ML estimates for real and hypothetical materials

Calculations on Nb₃WV₄ (space group Pmmm, #47) with ML-r2SCAN meta-GGA yield an ωp of 5.47 eV.
Calculations on Zr₈Ir₂Ga (space group C2/m, #12) with ML-r2SCAN meta-GGA yield an ωp of 2.47 eV.
With ML-r2SCAN meta-GGA, we obtain for Fe₅Pt (space group Amm2, #38) an ωp of 5.77 eV.
Calculations on Sc₃Ni₄Ti₂Cu₂ (space group Immm, #71) with ML-r2SCAN meta-GGA yield an ωp of 2.87 eV.